Estimated by a model fitted to DFT

cubic germanium (Fd-3m), P interstitial migration, diamond-cubic, +3 charge state by surrogate r2SCAN → migration barrier 1.22 eV
HfSiO4 (I41/amd), As migration by the interstitial mechanism, zircon-type, charge +5 by ML-HSE06 → migration barrier 1.54 eV
rhombohedral lithium tantalate (R3c), In interstitial migration, rhombohedral, +1 charge state by estimated HSE06 → migration barrier 1.2 eV
cubic copper(I) oxide (Pn-3m), W interstitial migration, cuprite, neutral by ML-r2SCAN → migration barrier 1.3 eV
cubic boron arsenide (F-43m), Pt interstitial migration, zinc-blende, neutral by ML-predicted r2SCAN → migration barrier 1.3 eV
hexagonal beryllium oxide (P63mc), Va_Be-mediated Cu_Be diffusion, wurtzite, -2 charge state by surrogate HSE06 → migration barrier 1.91 eV
cubic zinc telluride (F-43m), Co interstitial migration, zinc-blende, +1 charge state by surrogate HSE06 → migration barrier 0.46 eV
cubic gallium antimonide (F-43m), Pd interstitial migration, zinc-blende, +2 charge state by surrogate r2SCAN → migration barrier 0.54 eV
MoS2 (P63/mmc), Ru migration by the interstitial mechanism, bulk 2H, charge 0 by ML-estimated r2SCAN → migration barrier 1.31 eV
orthorhombic hafnia (Pca21), Va_Hf-mediated Cd_Hf diffusion, polar orthorhombic, -6 charge state by estimated r2SCAN → migration barrier 2.33 eV
rhombohedral aluminum oxide (R-3c), Va_O-mediated Br_O diffusion, corundum, +1 charge state by ML-estimated r2SCAN → migration barrier 4.61 eV
cubic gold (Fm-3m), He interstitial migration, fcc by estimated r2SCAN → migration barrier 0.17 eV
AlAs (F-43m), Cd migration by the vacancy mechanism, zinc-blende, on Al's site, paired with a vacancy of Al, charge -4 by estimated r2SCAN → migration barrier 1.99 eV
cubic indium phosphide (F-43m), Pt interstitial migration, zinc-blende, +2 charge state by ML-HSE06 → migration barrier 1.1 eV
cubic gallium phosphide (F-43m), Br interstitial migration, zinc-blende, -1 charge state by ML-estimated HSE06 → migration barrier 0.95 eV
cubic silicon (Fd-3m), Va_Si-mediated Se_Si diffusion, diamond-cubic, +2 charge state by surrogate HSE06 → migration barrier 1.64 eV